Machine-learning estimates, not calculations

HfO2 (Pca21), Hf on O's site next to a vacancy of Hf
functional: estimated HSE06
remark: shallow levels aren't counted
ε(0/-2) referenced to the valence band edge: 3.96 eV

2H-AlN, C in place of one Al atom next to a Li atom occupying an Al site
functional: ML-predicted HSE06
remark: shallow levels aren't counted
transition level above valence band (+1/0): 0.91 eV

HfZrO4 (Pc), P substituting for Hf directly beside substitutional Y on the Zr site, an ordered alloy
functional: ML-predicted HSE06
remark: shallow levels aren't counted
transition level above valence band (+1/0): 0.62 eV

sapphire (Al2O3), nearest-neighbor pair of Zn on the Al site and S replacing an O atom
functional: ML-estimated HSE06
remark: shallow levels aren't counted
+5/+3 thermodynamic level (from VBM): 0.23 eV

diamond cubic Si, extra, interstitial Mn atom next to an O atom at an interstitial site
functional: ML-HSE06
remark: shallow levels aren't counted
thermodynamic +2/+1 level above the valence band: 0.2 eV

β-Ga2O3, N on O's site next to interstitial Cr
functional: estimated HSE06
remark: shallow levels aren't counted
transition level above valence band (+4/+2): 0.8 eV

low quartz (SiO₂), interstitial F neighboring interstitial vanadium
functional: surrogate DFT-HSE06
remark: shallow levels aren't counted
(+/2+) thermodynamic transition level above the valence band edge: 0.13 eV

3C-SiC, nearest-neighbor pair of a V_C vacancy and Sb in place of one Si atom
functional: ML-HSE06
remark: shallow levels aren't counted
transition level above valence band (+1/0): 1.91 eV

periclase (MgO), complex of an extra, interstitial chlorine atom and a fluorine interstitial
functional: estimated HSE06
remark: shallow levels aren't counted
transition level for 0/-1 relative to the VBM: 3.85 eV

SiGe, ordered as zinc blende (the real alloy is random), nearest-neighbor pair of interstitial N and Cd replacing a Ge atom
functional: surrogate HSE06
remark: shallow levels aren't counted
location of ε(0/-1) above the valence band edge: 0.28 eV

monoclinic ZrO2 (P21/c), one Cr atom in an interstitial position as a nearest neighbour of the Hf_Zr substitutional defect
functional: estimated HSE06
remark: shallow levels aren't counted
ε(-1/-2) above the valence band maximum: 5.18 eV